Properties predicted by machine learning for materials that may not exist (not simulated directly)

According to ML-r2SCAN+U+rVV10 and HSE06, KMnVCl6 (space group P312) has a high-frequency relative permittivity of 2.92.
At the ML-DFT (r2SCAN) level, CoRhPd (space group I4mm) shows a predicted band-gap energy of 0.00 eV.
According to ML-r2SCAN+rVV10, 1L ZrSe₂ contacted by Ag(100) has an unrelaxed W_sep of 0.85 J m-2.
At the ML-DFT (r2SCAN) level, monoclinic AgErO₂ (space group P2₁/c) shows a ΔE_f of -2.48 eV atom⁻¹.
At the ML-hybrid DFT (HSE06) level, SrCaCoNbO6 (space group Pc) shows a high-frequency relative permittivity of 5.08.
According to ML-DFT (r2SCAN), orthorhombic O₅Ru₂Zr (space group Fddd) has a predicted band-gap energy of 0.00 eV.
At the ML-DFT (r2SCAN) level, tetragonal BaGa₂Pt₂(001) surface (space group P4/nmm) shows a surface energy per unit area of 0.82 J m-2.
According to ML-r2SCAN+rVV10, B₂₈.₄Al₁₁.₆O₆₀ glass (remark: a learned potential made the glass) has a ρ of 2.14 g cm⁻³.
According to an ML model of the study of adsorption in HSE06+D4 (starting from r2SCAN's structures), trigonal Bi₇Ge₈Te₂₀Zn(112̄0) surface (space group P3m1) has an E_ads of CH₃ (HSE06+D4) of 0.60 eV.
According to ML-DFT (r2SCAN), orthorhombic CaGa₃(150) surface (space group Cmcm) has a work function φ of 3.70 eV.
According to ML-DFT (r2SCAN), orthorhombic Au₄B₁₄Ca₃Hf₇Ti₇ (space group Cmcm) has a bulk modulus B of 143 GPa.
At the ML-r2SCAN+rVV10 with HSE06 band edges level, CaMgC₂O₆(101̄4) [R3̄]/Sr₃V₂O₈(0001) [R3̄m] shows a valence band lineup (film measured from the substrate) of -0.47 eV.